Task: estimate the ML-r²SCAN with HSE06 band edges result for interstitial O in Sc2S3O12 (Pbcn, No. 60) (at the chemical potential limit most favorable to the defect) (remark: further charges may be stable).
Answer: formation energy with Fermi level in mid gap 3.15 eV

Task: estimate the ML-r²SCAN with HSE06 band edges result for a N dopant on a S site in SrSO4 (I-4m2, No. 119) (at the chemical potential limit most favorable to the defect) (remark: further charges may be stable).
Answer: formation energy with Fermi level in mid gap 3.77 eV

Q: What does ML-r²SCAN with HSE06 band edges give for Zr on Sc's site in CuScO2 (P63/mmc) (in the growth that favours it most) (remark: further charges may be stable)?
A: The formation energy with Fermi level in mid gap is 1.51 eV.

Task: estimate the ML-r²SCAN with HSE06 band edges result for a N dopant on a vanadium site in VBiO4 (P42/nnm, No. 134) (at the chemical potential limit most favorable to the defect) (remark: further charges may be stable).
Answer: formation energy with Fermi level in mid gap 4.64 eV

Task: estimate the ML-r²SCAN with HSE06 band edges result for a P vacancy in RaSrMgP2 (Cmc21, No. 36) (at the chemical potential limit most favorable to the defect) (remark: further charges may be stable).
Answer: formation energy with Fermi level in mid gap 0.34 eV

Q: What does ML-r²SCAN+rVV10 with HSE06 band edges give for interstitial Al in Mg2CdZnSe4 (I-42m) (in the growth that favours it most) (remark: further charges may be stable)?
A: The formation energy with Fermi level in mid gap is 1.95 eV.

Q: What does ML-r²SCAN+rVV10 with HSE06 band edges give for Rb on Er's site in RbErO2 (R-3m) (in the growth that favours it most) (remark: further charges may be stable)?
A: The formation energy with Fermi level in mid gap is 0.64 eV.

Task: estimate the ML-r²SCAN with HSE06 band edges result for Sn on Si's site in Be2GeSiAs4 (I-4) (in the growth that favours it most) (remark: further charges may be stable).
Answer: formation energy with Fermi level in mid gap 0.24 eV

Q: What does an ML model of the study of a defect (r²SCAN+rVV10, against HSE06's band edges) give for Rh on As's site in Sm2As4O9 (P-1) (remark: further charges may be stable)?
A: The defect's formation energy in mid-gap, under the growth that favours it is 2.30 eV.

Task: estimate the ML-r²SCAN with HSE06 band edges result for a Ta antisite on the Cu site in Cu3TaTe4 (I-4c2, No. 120) (at the chemical potential limit most favorable to the defect) (remark: further charges may be stable).
Answer: formation energy with Fermi level in mid gap 2.44 eV

Task: estimate the ML-r²SCAN with HSE06 band edges result for Fe on Ge's site in Ge7Si9 (Pm) (in the growth that favours it most) (remark: further charges may be stable).
Answer: formation energy with Fermi level in mid gap 2.66 eV

Task: estimate the ML-r²SCAN with HSE06 band edges result for a Sr vacancy in SrCdCl4 (I41/a, No. 88) (at the chemical potential limit most favorable to the defect) (remark: further charges may be stable).
Answer: formation energy with Fermi level in mid gap 0.84 eV

Task: estimate the ML model of the study of a defect (r²SCAN+rVV10, against HSE06's band edges) result for interstitial H in CaIn2Se4 (Fd-3m) (remark: further charges may be stable).
Answer: defect's formation energy in mid-gap, under the growth that favours it 1.10 eV

Task: estimate the ML-r²SCAN+rVV10 with HSE06 band edges result for a Se vacancy in CuHg2GaSe4 (I-4, No. 82) (at the chemical potential limit most favorable to the defect) (remark: further charges may be stable).
Answer: formation energy with Fermi level in mid gap 1.15 eV

Task: estimate the ML-r²SCAN with HSE06 band edges result for a Mg dopant on a Ge site in Y2Ge2O7 (C2/m, No. 12) (at the chemical potential limit most favorable to the defect) (remark: further charges may be stable).
Answer: formation energy with Fermi level in mid gap 2.19 eV

Q: What does an ML model of the study of a defect (r²SCAN, against HSE06's band edges) give for a Mn dopant on a Sb site in VSbO4 (P21/m, No. 11) (remark: further charges may be stable)?
A: The defect's formation energy in mid-gap, under the growth that favours it is 1.29 eV.

Task: estimate the ML-r²SCAN with HSE06 band edges result for interstitial H in Sr2HfO4 (I4/mmm) (in the growth that favours it most) (remark: further charges may be stable).
Answer: formation energy with Fermi level in mid gap 0.86 eV

Q: What does ML-r²SCAN+rVV10 with HSE06 band edges give for F on S's site in ZnIn2Se2S2 (P1) (in the growth that favours it most) (remark: further charges may be stable)?
A: The formation energy with Fermi level in mid gap is 0.94 eV.

Task: estimate the ML-r²SCAN with HSE06 band edges result for a Mg antisite on the Zn site in Na2MgZnP2 (Pna21, No. 33) (at the chemical potential limit most favorable to the defect) (remark: further charges may be stable).
Answer: formation energy with Fermi level in mid gap -0.01 eV

Task: estimate the ML-r²SCAN with HSE06 band edges result for a Zr dopant on a Na site in Na2Mn2BeCd3Se7 (I-43m, No. 217) (at the chemical potential limit most favorable to the defect) (remark: further charges may be stable).
Answer: formation energy with Fermi level in mid gap 1.45 eV

Q: What does an ML model of the study of a defect (r²SCAN, against HSE06's band edges, with one trapped carrier's self-interaction removed) give for a Bi dopant on a S site in Tl3PbAl7S13 (R3c, No. 161) (remark: further charges may be stable)?
A: The defect's formation energy in mid-gap, under the growth that favours it is 1.68 eV.

Task: estimate the ML model of the study of a defect (r²SCAN, against HSE06's band edges, with one trapped carrier's self-interaction removed) result for a F dopant on a S site in CuInZrS3 (Pnma, No. 62) (remark: further charges may be stable).
Answer: defect's formation energy in mid-gap, under the growth that favours it 0.83 eV

Q: What does ML-r²SCAN with HSE06 band edges give for a Te antisite on the Ba site in Ba2TeSe5 (Cmm2, No. 35) (at the chemical potential limit most favorable to the defect) (remark: further charges may be stable)?
A: The formation energy with Fermi level in mid gap is 0.77 eV.

Task: estimate the ML-r²SCAN with HSE06 band edges result for Tl on Pb's site in PbRuO4 (Cmmm) (in the growth that favours it most) (remark: further charges may be stable).
Answer: formation energy with Fermi level in mid gap 0.85 eV